Compound, Space group, Method, Predicted E_g [eV]
LaNb6AgSe5S6, P4mm, ML-HSE, 0.00
Co2B6O9F3(NO3), "R3, no. 146", ML-HSE, 3.75
Ge32H28Au2N4O12, "P-1, no. 2", ML-HSE, 1.36
Cs(N3)2, Fddd, ML-HSE, 5.22
MnZn3SnAu2F16, "Pnnm, no. 58", ML-HSE, 2.06
La3Pt4As4, Cm, ML-HSE, 0.00
C14H11CrF3N, "P2_1, no. 4", ML-HSE, 3.53
CsTaF6, "R-3, no. 148", ML-HSE, 8.75
ZrMgI6, "C2/m, no. 12", ML-HSE, 2.29
Sr14La16S3O47, Cmm2, ML-HSE, 4.43
C2H3ClOS, "Pnma, no. 62", ML-HSE, 5.08
CsCu7In8Te16, I-4, ML-HSEsol, 1.04
Mg3P2, "Ia-3, no. 206", ML-DD-r2SCANH, 2.73
SrCaSc2O5, P4/mmm, ML-HSE, 4.01
Sc14Ta3TlRuN16, "Cmmm, no. 65", ML-HSE, 0.00
Zr2S3, "P2_1/m, no. 11", ML-HSE, 0.00